Values estimated by a neural network for real and hypothetical materials.

Nb5Mn (space group Cmmm) by ML-r2SCAN → Fermi-level spin polarization magnitude 1.3 %
K4Pa3NpP8 (space group R-3m, rhombohedral) by ML-r2SCAN → magnetisation μ_0M 0.014 T
Sc2SnGeCr (space group C2/m, monoclinic) by ML-r2SCAN → product of bulk resistivity and mean free path (ρ_0λ) along the optimal axis 27.7 ×10⁻¹⁶ Ω m²
LaCuIn2B4 (space group P4/mmm, tetragonal) by ML-r2SCAN → imaginary dielectric function ε_2 (interband only) at 3 eV 13.6
YPt2Pd (space group Cmcm, orthorhombic) by ML-r2SCAN → bulk modulus under hydrostatic loading 168 GPa
Gd2V2S7 (space group P-1, triclinic) by ML-r2SCAN+U shifted to the HSE06 gap → optical constant n at 589 nm 3.03
Li3AgSn (space group R3m), neutral Sn vacancy by ML-r2SCAN+rVV10 → vacancy-induced Δμ_tot 0.000 μB
Y4Ge2O7S3 (space group I4_1/amd, tetragonal), (101) slab, from the bulk band edges by ML-r2SCAN → conduction band minimum below the vacuum level 3.17 eV
CrPdP (space group Pnma) by ML-r2SCAN → minimum unscreened ħω_p over polarizations 1.85 eV
Cs2BaUSe4 (space group P2/m) by ML-r2SCAN+rVV10 → gap to the next-higher conduction band 0.35 eV
Ag7Zn2Al2 (space group Imm2) by ML-r2SCAN → Debye temperature θ_D 247 K
Cs6KRbGa2CuF18 (space group Cc) by ML-r2SCAN with spin–orbit coupling → valence-band linear Rashba/Dresselhaus spin-splitting coefficient 0.0574 eV Å
CoRh2N8 (space group Immm) by ML-r2SCAN → imaginary dielectric function ε_2 (interband only) at 1.25 eV 17.4
amorphous Si65Cu35 oxynitride with 48% N by ML-r2SCAN+rVV10 (remark: a learned potential made the glass) → average cation CN 4.19
Cu12AsNF24 (space group R-3) by ML-r2SCAN → constant-volume specific heat capacity at 298 K 0.629 kJ/(kg K)
LiSbF6 (space group R-3, rhombohedral) by ML-r2SCAN shifted to the HSE06 gap → ideal solar cell efficiency for a 0.5 μm thick absorber with direct absorption only 0.0 %